Machine-learning estimates, not calculations

With estimated HSE06 hybrid DFT, we obtain for Se on O's site next to interstitial Cu in monoclinic HfO2 (P21/c) an association energy (Se_{O}^{0} + Cu_{i}^{1-} ⇌ (Se_{O}-Cu_{i})^{1-}, positive means attraction) of 0.9 eV.